Machine-learning estimates, not calculations

* hafnium carbide (100) [Fm-3m]/Y3Ge5 (001) [Fdd2] junction: ML-r2SCAN+rVV10 work of interfacial separation 1.9 J/m^2
* copper (111) [Fm-3m]/TbHg (110) [Pm-3m] junction: ML-r2SCAN+rVV10 work of interfacial separation 2.6 J/m^2
* NbRh3 (100) [Pm-3m]/rhodium (100) [Fm-3m] junction: ML-r2SCAN+rVV10 work of interfacial separation 6.6 J/m^2
* titanium monosilicide (110) [Pnma]/tin selenide (111) [Cmcm] junction: ML-r2SCAN+rVV10 (remark: this method failed a lab check: work of separation) work of interfacial separation 1.4 J/m^2
* zinc (0001) [P63/mmc]/diplatinum silicide (100) [I4/mmm] junction: ML-r2SCAN+rVV10 work of interfacial separation 2.4 J/m^2
* lithium hexafluorozirconate (10-10) [P-31m]/BaMg2Bi2 (10-11) [P-3m1] junction: ML-r2SCAN+rVV10 work of interfacial separation 0.4 J/m^2
* gold (100) [Fm-3m]/nickel arsenide (10-10) [P63/mmc] junction: ML-r2SCAN+rVV10 work of interfacial separation 1.8 J/m^2
* technetium (0001) [P63/mmc]/titanium digermanide (010) [Fddd] junction: ML-r2SCAN+rVV10 work of interfacial separation 3.5 J/m^2
* cobalt monogermanide (100) [C2/m]/zirconia (100) [Pca21] junction: ML-r2SCAN+rVV10 (remark: this method failed a lab check: work of separation) work of interfacial separation 1 J/m^2
* tungsten (111) [Im-3m]/La2GeI2 (0001) [R-3m] junction: ML-r2SCAN+rVV10 (remark: this method failed a lab check: work of separation) work of interfacial separation 0.8 J/m^2
* Pd2B (110) [Pnnm]/Ti2GaN (0001) [P63/mmc] junction: ML-r2SCAN+rVV10 work of interfacial separation 4.1 J/m^2
* Hf3Te2 (001) [I4/mmm]/Ti2AlC (0001) [P63/mmc] junction: ML-r2SCAN+rVV10 work of interfacial separation 2.3 J/m^2
* Pt3Sn(111) on MoSi2(110) (molybdenum disilicide structure): ML-r2SCAN+rVV10 (remark: this method has passed no lab check, and failed one on pairs that react) work of separation (WoS) 3.6 J/m^2
* aluminum (110) [Fm-3m]/Ba5Nb4O15 (0001) [P-3m1] junction: ML-r2SCAN+rVV10 (remark: this method failed a lab check: work of separation) work of interfacial separation 0.7 J/m^2
* V3S (110) [I-42m]/Ca3VN3 (001) [Cmcm] junction: ML-r2SCAN+rVV10 (remark: this method failed a lab check: work of separation) work of interfacial separation 2.1 J/m^2
* CoSn (20-21) [P6/mmm]/PtIn2 (111) [Fm-3m] junction: ML-r2SCAN+rVV10 work of interfacial separation 1.6 J/m^2
* PtAl (110) [P213]/NbIr (100) [P4/mmm] junction: ML-r2SCAN+rVV10 work of interfacial separation 4.8 J/m^2
* R-3m Bi(0001) on P-3m1 NiTe2(0001): ML-r2SCAN+rVV10 work of interfacial separation 0.4 J/m^2
* nickel antimonide (10-11) [P63/mmc]/NbRh3 (110) [Pm-3m] junction: ML-r2SCAN+rVV10 work of interfacial separation 3.3 J/m^2
* rubidium hexachlorostannate (110) [Fm-3m]/Sb2TeSe2 (0001) [R3m] junction: ML-r2SCAN+rVV10 work of interfacial separation 0.2 J/m^2
* titanium (10-10) [P63/mmc]/Pt3Si (11-1) [C2/m] junction: ML-r2SCAN+rVV10 work of interfacial separation 5.5 J/m^2
* cobalt disilicide (111) [Fm-3m]/zinc oxide (0001)B [P63mc] junction: ML-r2SCAN+rVV10 (remark: this method failed a lab check: work of separation) work of interfacial separation 2.4 J/m^2
* indium (001) [I4/mmm]/RbSmSe2 (10-11) [R-3m] junction: ML-r2SCAN+rVV10 (remark: this method failed a lab check: work of separation) work of interfacial separation 0.4 J/m^2
* FeCo (110) [Pm-3m]/tricalcium tungstate (001) [P21/c] junction: ML-r2SCAN+rVV10 (remark: this method failed a lab check: work of separation) work of interfacial separation 1.4 J/m^2